Surrogate-model predictions

We ran surrogate HSE06 on the Fe interstitial directly beside the Cu_i defect in m-HfO2 and found that its binding energy in the neutral charge state is 0.54 eV.
We ran ML-HSE06 on the nearest-neighbour configuration of the F-on-O substitution and the N interstitial in low quartz (SiO2) and found that its stabilization energy of the pair in F_O(+1) + N_i(+2) → F_O–N_i(+3) is -1.54 eV.
We ran surrogate HSE06 on Zn at a C site beside a B_Si substitution in 4H-SiC and found that its stabilization energy of the pair in B_Si(-1) + Zn_C(-1) → B_Si–Zn_C(-2) is 0.57 eV.
We ran ML-HSE06 on Ta in place of one Ga atom paired with a Cl interstitial in In0.5Ga0.5As, with In and Ga in alternate (001) planes (the real alloy is mostly random) and found that its pair binding energy for a Fermi level at mid-gap is 0.71 eV.
We ran ML-HSE06 on a nearest-neighbor pair of a Si_Al substitution and Mo in place of one Al atom in wurtzite AlN and found that its binding energy (positive if they attract) (Mo_Al(0) + Si_Al(+1) → Mo_Al–Si_Al(+1)) is 0.15 eV.
We ran ML-estimated HSE06 on Br replacing an O atom paired with substitutional N on the O sublattice in anatase TiO2 (I41/amd) and found that its binding energy in the neutral charge state is 2.06 eV.
When La on In's site next to N on O's site in InGaZnO4 (P2/m) (an ordered alloy) is calculated with ML-estimated HSE06, the pair binding energy (La_In(0) + N_O(-1) → La_In–N_O(-1)) is -0.18 eV.
We ran ML-estimated HSE06 on the Sr_Al-Cu_i pair in α-Al2O3 (R-3c) and found that its binding energy (attraction positive) for Sr_Al(-1) + Cu_i(+2) → Sr_Al–Cu_i(+1) is 1.09 eV.